Estimates from a network trained on simulations for known or invented materials

crystal; space group; method; result
SrMgCdP2; Cm; ML-PBEsol; incompressibility 56 GPa
Cu4Mg5(411) slab; I4/mmm; ML-r²SCAN; work function Φ 3.80 eV
TaAs; Pnma; ML-PBEsol; rigidity modulus 98 GPa
ZnAl2SiN4; Pmn21; ML-r²SCAN; electronic contribution to the dielectric constant 4.46